Estimates, from a fitted model

# ML-estimated band gap [eV]; ML-estimated shear modulus μ [gigapascals]; ML-estimated Debye θ [K]; ML-estimated thermal conductivity [W/m·K]
RbTlTiF6 [P-62m, no. 189] 4.4 15 221 0.85
AsP2H14C5N1.58O0.42F3 4.9 6.2 267 1.58
K3YbBr6 [P2_1/c, no. 14] 3.1 7.6 146 0.87
Rb3.25Cs0.75CdI6 3.9 5.3 100.0 0.343
IrCuSe2O7 [Cmcm, no. 63] 2.4 30 295 2.86
LiFe(CrS4)2 0.9 33 375 2.80
TeFeSe4 0.9 18 201 1.43
Al0.3Ga2.7In2N5 2.2 80 508 19.7
InK0.4Cu0.6S2 1.7 22 249 1.26
Bi1.5Sb0.5Te0.8Se2.2 0.25 20 177 0.74
MgHg2Se3 [Cc, no. 9] 1.0 15 164 0.76
Zr0.84Sc0.16O1.9009 5.2 90 578 2.46
Ba0.6Ca1.4I2O 4.8 12 162 1.16
Ba2HgN2 1.2 22 196 1.71
La0.9Y0.1H3 2.0 42 400 3.50
Rb0.92Cs0.08I3 1.6 4.0 91.3 0.368